| crystal | symmetry | theory | bulk modulus [GPa] |
|---|---|---|---|
| TlInO3 | P63cm | ML-r2SCAN meta-GGA | 148 |
| Co2MnTi3(PO4)6 | P3 | ML-r2SCAN+U | 123 |
| MgCoGa2 | Cmcm | ML-r2SCAN meta-GGA | 90 |
| GeSb2O7 | P-31m | ML-r2SCAN+rVV10 | 187 |
| Mg<sub>2</sub>SeS | Pmmn | ML-r2SCAN meta-GGA | 71 |
| Hg<sub>8</sub>Cd<sub>7</sub>NiO<sub>16</sub> | C2/m | ML-DFT (PBEsol) | 82 |
| Tm2AlC | P63/mmc | ML-r2SCAN meta-GGA | 76 |
| Cr<sub>2</sub>Ni<sub>2</sub>AgIrO<sub>9</sub> | I4/mmm | ML-r2SCAN+U | 194 |
| Sc<sub>2</sub>RhPd | P4/mmm | ML-r2SCAN meta-GGA | 135 |
| KNb<sub>13</sub>O<sub>33</sub> | Pmmm | ML-r2SCAN meta-GGA | 73 |
| In2Bi | P-3m1 | ML-DFT (PBEsol) | 43.6 |
| Sc<sub>4</sub>Sb<sub>2</sub>Cu | R-3m | ML-r2SCAN meta-GGA | 74 |
| Ta5Ir5Pd2O9 | R3m | ML-r2SCAN meta-GGA | 244 |
| Sr2Cu4GaSi3 | P-4m2 | ML-r2SCAN meta-GGA | 86 |
| BaV<sub>4</sub>CrTcO<sub>11</sub> | P4<sub>2</sub>nm | ML-r2SCAN meta-GGA | 185 |
| Ta<sub>2</sub>Ti<sub>2</sub>SiO<sub>11</sub> | P1 | ML-r2SCAN meta-GGA | 191 |